Task: estimate the ML-r2SCAN result for PdCd2Ga (F-43m).
Answer: rigidity modulus 19 GPa

Task: estimate the ML-r²SCAN on a learned potential's paths result for Vac_{O} migration in Cu2Ru2O5 (#123) (path: the easiest).
Answer: Em 1.2 eV